# Machine-learning estimates (not calculations)

ML-r²SCAN + spin-orbit coupling predicts that Nb₄Pt₄Ba₃S₂₁ (C2/c, monoclinic) has a linear spin-splitting coefficient for holes of 0.0000 eV Å.

ML-r²SCAN + spin-orbit coupling gives C12H15BrN2O2S (P-1) a linear spin-splitting coefficient for holes of 0.0000 eV Å.

ML-r²SCAN + spin-orbit coupling predicts that ZrCd₃O₂F₆ (P3̄m1, trigonal) has a linear spin-splitting coefficient for holes of 0.0000 eV Å.

ML-r²SCAN + spin-orbit coupling gives KNaTcH9 (Pnma) a linear spin-splitting coefficient for holes of 0.0000 eV Å.

ML-r²SCAN + spin-orbit coupling predicts that Cu₅Sc₅Sr₅Se₆S₉ (P1̄, triclinic) has a linear spin-splitting coefficient for holes of 0.0000 eV Å.

ML-r²SCAN + spin-orbit coupling predicts that Bi₂MgCaSr (Cmc2₁, orthorhombic) has a linear spin-splitting coefficient for holes of 0.5846 eV Å.

ML-r²SCAN + spin-orbit coupling gives Cs3U2O6(AsO4) (C2/c) a linear spin-splitting coefficient for holes of 0.0000 eV Å.

ML-r²SCAN + spin-orbit coupling predicts that LiIn2PS2 (I-4m2) has a linear spin-splitting coefficient for holes of 0.0882 eV Å.